Surrogate-model predictions

HfO2 (Pca21), Mg on Hf's site next to Sn on Hf's site / ML-HSE / binding energy of the complex (Mg_Hf[0] + Sn_Hf[0] -> (Mg_Hf-Sn_Hf)[0], positive if bound): 0.42 eV
4H-silicon carbide (P6_3mc), defect pair of La substituting for C and Ti substituting for Si / ML-HSE / binding energy of the complex (neutral defects, positive if bound): 1.1 eV